A fitted model's guesses for real and hypothetical materials

Crystal & Symmetry & Case & Theory & Result \\
\hline
LaFe$_9$Si$_4$ (lanthanum iron silicide) & I4/mcm & (0 0 1)-oriented surface & ML-RPBE & adsorption energy of CO by RPBE -1.63 eV \\
Ni-Pd compound NiPd$_5$ & P4/mmm & (1 0 3)-oriented surface & ML-r2SCAN meta-GGA & adsorption energy of O by r2SCAN 0.60 eV \\
YSc$_8$GaS$_{10}$ (yttrium scandium gallium sulfide) & P$\bar{1}$ & (0 1 0)-oriented surface & ML-RPBE & adsorption energy of CO by RPBE -0.58 eV \\
SrMgCO4 & Fm-3m & (100) surface & an ML model of the study of adsorption in HSE06 (starting from r2SCAN's structures) & adsorption energy of CH3 by HSE06 1.91 eV \\
TaPrSrBaO$_6$ & P$\bar{1}$ & (0 1 $\bar{1}$)-oriented surface & an ML model of the study of adsorption in HSE06+D4 (starting from r2SCAN's structures) & adsorption energy of CO by HSE06+D4 -0.86 eV \\
K3Na3MgCl8 & R-3m & (01-15) surface & an ML model of the study of adsorption in HSE06 (starting from r2SCAN+rVV10's structures) & adsorption energy of CO by HSE06 -0.13 eV \\
InTe (indium monotelluride) & Immm & (1 2 1)-oriented surface & ML-RPBE & adsorption energy of H by RPBE 0.64 eV \\
La$_5$Y$_3$S$_8$ (lanthanum yttrium sulfide) & R$\bar{3}$m & (0001)-oriented surface & ML-r2SCAN meta-GGA & adsorption energy of F by r2SCAN -3.23 eV \\
Y$_4$TiGe$_5$ (yttrium titanium germanide) & I4/m & (0 0 1)-oriented surface & ML-r2SCAN meta-GGA & adsorption energy of O by r2SCAN -1.54 eV \\
MnNi$_{14}$Ge (manganese nickel germanide) & P4/mmm & (1 0 1)-oriented surface & ML-r2SCAN meta-GGA & adsorption energy of H by r2SCAN -0.72 eV \\
Ru$_5$SnCu$_5$ZnTi$_8$ & Cm & (1 1 0)-oriented surface & an ML model of the study of adsorption in HSE06+D4 (starting from r2SCAN+rVV10's structures) & adsorption energy of CO by HSE06+D4 -2.65 eV \\
La-Ag-Ga compound La$_2$Ag$_5$Ga$_5$ & Pmmm & (1 0 0)-oriented surface & ML-BEEF-vdW, on RPBE's structures & adsorption energy of H by BEEF-vdW -0.30 eV \\
Ni-Ag-Pt compound NiAg$_6$Pt$_{17}$ & Immm & (1 0 1)-oriented surface & ML-BEEF-vdW, on RPBE's structures & adsorption energy of COOH by BEEF-vdW -0.78 eV \\
AlY$_5$SiS$_3$ & Imm2 & (0 1 0)-oriented surface & ML-r2SCAN meta-GGA & adsorption energy of S by r2SCAN -2.43 eV \\
TaMnSi & Pnma & (210) surface & ML-r2SCAN meta-GGA & adsorption energy of CO by r2SCAN -1.94 eV \\
Ta-Co compound TaCo$_3$ & Pm$\bar{3}$m & (1 1 1)-oriented surface & an ML model of the study of adsorption in HSE06 (starting from r2SCAN's structures) & adsorption energy of H by HSE06 -1.00 eV \\
CaHfSb$_2$ (calcium hafnium antimonide) & R$\bar{3}$m & (10$\bar{1}$4)-oriented surface & ML-RPBE & adsorption energy of OOH by RPBE 2.61 eV \\
Zn$_3$Ge$_3$N$_4$ & Pc & (0 1 0)-oriented surface & an ML model of the study of adsorption in HSE06+D4 (starting from r2SCAN's structures) & adsorption energy of N by HSE06+D4 1.17 eV \\
Y-Ru-Pd compound Y$_4$RuPd$_3$ & R3m & (11$\bar{2}$0)-oriented surface & ML-BEEF-vdW, on RPBE's structures & adsorption energy of O by BEEF-vdW -2.32 eV \\
Tc-Pd-Pt compound Tc$_2$Pd$_7$Pt$_7$ & Fm$\bar{3}$m & (1 1 1)-oriented surface & ML-r2SCAN meta-GGA & adsorption energy of H2O by r2SCAN -0.82 eV \\
Sr4GeTe3S8 & I41/amd & (100) surface & an ML model of the study of adsorption in HSE06+D4 (starting from r2SCAN's structures) & adsorption energy of Cl by HSE06+D4 -0.52 eV \\
chalcopyrite magnesium germanium phosphide & - & (3 0 1)-oriented surface & an ML model of the study of adsorption in HSE06 (starting from r2SCAN's structures) & adsorption energy of CO by HSE06 -0.49 eV \\
Pt2Sn & I4/mmm & (101) surface & ML-RPBE & adsorption energy of H by RPBE -0.18 eV \\
Mn-Mg-Au compound Mn$_2$Mg$_5$Au$_5$ & C2/m & (3 1 $\bar{3}$)-oriented surface & ML-r2SCAN meta-GGA & adsorption energy of CO by r2SCAN -0.80 eV \\
MgLiTe2 & P2/m & (100) surface & an ML model of the study of adsorption in HSE06 (starting from r2SCAN's structures) & adsorption energy of CO by HSE06 -0.22 eV \\
Rh-Ga-In compound RhGaIn & Pmmm & (1 0 2)-oriented surface & ML-r2SCAN meta-GGA & adsorption energy of O by r2SCAN 0.23 eV \\
Mg$_2$CaGe$_3$O$_6$ & F$\bar{4}$3m & (2 1 1)-oriented surface & ML-RPBE & adsorption energy of H by RPBE -0.23 eV \\
ZrPoO$_4$ & I4$_1$/amd & (1 1 2)-oriented surface & ML-r2SCAN meta-GGA & adsorption energy of H by r2SCAN -0.03 eV \\
ZnFe$_2$Tb & Cm, No. 8 & (11$\bar{1}$) slab & ML-BEEF-vdW, on RPBE's structures & adsorption energy of CO by BEEF-vdW -1.93 eV \\
WScMgLiN$_4$ & Pc & (0 1 0)-oriented surface & ML-r2SCAN meta-GGA & adsorption energy of Cl by r2SCAN -0.99 eV \\
Ta$_3$GaC (tantalum gallium carbide) & Pm$\bar{3}$m & (3 1 0)-oriented surface & ML-RPBE & adsorption energy of CH3 by RPBE -0.03 eV \\
Mg-Pd-Zn compound MgPd$_2$Zn$_2$ & P4/mbm & (2 0 1)-oriented surface & ML-r2SCAN meta-GGA & adsorption energy of H by r2SCAN -0.28 eV \\